Surrogate-model predictions

Within ML-estimated r2SCAN+rVV10, the PbF₂ (110)–NiAl (110) interface (remark: this method failed a lab check: a work of adhesion's change between two substrates) is found to have a reversible work per unit area to separate the interface into two free surfaces of 0.9 J/m^2. Within ML-estimated r2SCAN+rVV10, P63/mcm Nb5N6(10-10) on Fd-3m HfW2(100) is found to have a work per unit area to separate the interface into two free surfaces of 4.9 J/m^2. cubic Pd (111) deposited on hexagonal Pd₂Si (10-10) was studied in ML-estimated r2SCAN+rVV10, where its work per unit area to separate the interface into two free surfaces equals 3.67 J/m^2. hexagonal TaSi₂ (10-11) deposited on cubic Li₂Te (111) was studied in ML-estimated r2SCAN+rVV10 (remark: this method failed a lab check: work of separation), where its work per unit area to separate the interface into two free surfaces equals 0.67 J/m^2.